Surrogate-model predictions

monoclinic HfO₂, substitutional F on the O site neighboring substitutional La on the Hf site; ML-HSE06 (remark: shallow levels aren't counted); transition level above valence band (+2/+1) 0.2 eV